Surrogate-model predictions

Q: What does ML-predicted r²SCAN+rVV10 give for Sr(001) on Ti-ended Ti3SiC2(0001) (312 MAX structure) (remark: this method has passed no lab check, and failed one on pairs that react)?
A: The interfacial cleavage energy is 1.58 J m-2.

Q: What does ML-predicted r²SCAN+rVV10 give for Pm-3m SrTiO3(100) on F-43m YNiSb(100)?
A: The work of separation (WoS) is 1.68 J m-2.

Q: What does ML-predicted r²SCAN+rVV10 give for a film of Mg(0001) on Ti-terminated 211 MAX-structured Ti2AlC(0001) (remark: this method has passed no lab check, and failed one on pairs that react)?
A: The interfacial cleavage energy is 2.65 J m-2.

Q: What does ML-predicted r²SCAN+rVV10 give for fcc Pt(100) on chalcopyrite AgGaTe2(103) (remark: this method failed a lab check: work of separation)?
A: The work of separation (WoS) is 2.82 J m-2.

Q: What does ML-predicted r²SCAN+rVV10 give for Ce(111) on Pd2Si(10−11) (Fe2P structure) (remark: this method has passed no lab check, and failed one on pairs that react)?
A: The interfacial cleavage energy is 3.05 J m-2.

Task: estimate the ML-predicted r²SCAN+rVV10 result for a film of Pt(111) on C49-structured HfSi2(111) (remark: this method has passed no lab check, and failed one on pairs that react).
Answer: interfacial cleavage energy 4.52 J m-2

Q: What does ML-predicted r²SCAN+rVV10 give for a film of Na(110) on zircon-structured YVO4(100) (remark: this method failed a lab check: a work of adhesion's change between two substrates)?
A: The interfacial cleavage energy is 0.75 J m-2.

Q: What does ML-predicted r²SCAN+rVV10 give for CsCl-type NdCd(100) on rhombohedral Ca2PI(10-14) (remark: this method failed a lab check: work of separation)?
A: The work of separation (WoS) is 0.92 J m-2.

Q: What does ML-predicted r²SCAN+rVV10 give for I4/m Nb4N5(100) on Fm-3m Ni(110)?
A: The work of separation (WoS) is 2.9 J m-2.

Task: estimate the ML-predicted r²SCAN+rVV10 result for Im-3m Mo(110) on Pnnm CuSe2(001).
Answer: work of separation (WoS) 3.57 J m-2

Q: What does ML-predicted r²SCAN+rVV10 give for hexagonal WC(10-11) on rhombohedral Bi2Te3(0001) (remark: this method failed a lab check: work of separation)?
A: The work of separation (WoS) is 1.58 J m-2.

Task: estimate the ML-predicted r²SCAN+rVV10 result for hexagonal Tm(0001) on zinc-blende AlSb(110) (remark: this method failed a lab check: work of separation).
Answer: work of separation (WoS) 2.16 J m-2

Q: What does ML-predicted r²SCAN+rVV10 give for rhombohedral Ni3Se2(01-12) on orthorhombic Sr2SnS4(010) (remark: this method failed a lab check: work of separation)?
A: The work of separation (WoS) is 0.77 J m-2.

Task: estimate the ML-predicted r²SCAN+rVV10 result for orthorhombic NiSi(001) on rhombohedral RbDyO2(10-14) (remark: this method failed a lab check: work of separation).
Answer: work of separation (WoS) 1.41 J m-2

Q: What does ML-predicted r²SCAN+rVV10 give for Pa-3 PtP2(100) on Cmc21 BaZnF4(010)?
A: The work of separation (WoS) is 0.44 J m-2.

Task: estimate the ML-predicted r²SCAN+rVV10 result for bcc W(100) on tetragonal RbN3(001) (remark: this method failed a lab check: work of separation).
Answer: work of separation (WoS) 1.83 J m-2